Machine-learning estimates, not calculations

crystal & method & remark & work of separation per unit area [J/m^2] \\
\hline
orthorhombic titanium monosilicide (001) on top of D022 NbGa3(101) & surrogate r2SCAN+rVV10 & - & 3.01 \\
hexagonal YCu5(10-10) on top of cubic sodium selenide (111) & surrogate r2SCAN+rVV10 & this method failed a lab check: work of separation & 0.7 \\
fcc lead(100) on top of orthorhombic CaTi2O4(001) & surrogate r2SCAN+rVV10 & - & 1.08 \\
tetragonal Zr2Ni(110) on top of cubic praseodymium hexaboride (111) & surrogate r2SCAN+rVV10 & - & 3.23 \\